Within ML-r2SCAN+rVV10, NbGa₃(101) on a GaAs(111)B substrate (remark: this method failed a lab check) is found to have a work of separation of 2.1 J/m².
ZrTe₂/monolayer ZrS₃ was studied in ML-r2SCAN+rVV10, where its unrelaxed work of separation equals 0.3 J/m².
Within ML-r2SCAN with HSE06's shift, ZrO₂-Al₂O₃-Nb₂O₅-SiO₂ glass (12.8 mol% Al₂O₃, 9.8 mol% SiO₂ and 9.1 mol% Nb₂O₅, balance ZrO₂) (remark: a learned potential made the glass; this method failed a lab check) is found to have a predicted Tauc gap of 4.6 eV.
Within ML-r2SCAN meta-GGA, BePb₂S₃ (P3̄m1) is found to have a formation energy of -0.7 eV/atom.
Ni3Sn4 on Si(110) was studied in ML-r2SCAN meta-GGA, where its interface energy equals 0.6 J/m².
Within ML-r2SCAN with hybrid band edges, amorphous La0.5P0.5O1.29N0.14 on GaN (remark: a learned potential made the glass; this method failed a lab check) is found to have an electron barrier of 2.8 eV.
Ir(111) on NaTaO₃(010) was studied in ML-r2SCAN+rVV10 with HSE06 band edges, where its electron barrier equals 1.0 eV.
Within ML-r2SCAN meta-GGA, CuO₇PdV₂ (P2/c) is found to have an electron effective mass of 4 m_e.
Vanadium at the Sb position in KSb (P2₁/c) (optimal growth conditions for forming the defect) was studied in ML-r2SCAN+rVV10 with HSE06 band edges (remark: further charges may be stable), where its formation energy with Fermi level in mid gap equals 2.3 eV.
Within ML-HSE06+SOC, AlAs0.9375P0.0625/Si0.9375Sn0.0625 on GaAs(001) (remark: this method failed a lab check) is found to have a hole barrier from the first layer into the second of -0.6 eV.
Y6OsO12 (R-3) was studied in ML-r2SCAN meta-GGA, where its electron effective mass equals 8 m_e.
Within ML-r2SCAN meta-GGA, the (110) surface plane of Al₂MnNb₆ (P1̄) is found to have a work function of 4.1 eV.